Neural-network predictions (not calculations).

Q: What does ML-r2SCAN+rVV10 give for ML α-In2Se3 (octahedral In down) supported on Co(0001)?
A: The unrelaxed work of separation is 2.21 J/m².

Task: estimate the ML-r2SCAN+rVV10 result for ML WSSe (Se side down) supported on Pd(100).
Answer: unrelaxed work of separation 1.32 J/m²

Task: estimate the ML-r2SCAN+rVV10 result for ML ZrNCl supported on Cd(10-10).
Answer: unrelaxed work of separation 0.29 J/m²

Q: What does ML-r2SCAN+rVV10 give for ML ZrS2 supported on NbS2?
A: The unrelaxed work of separation is 0.26 J/m².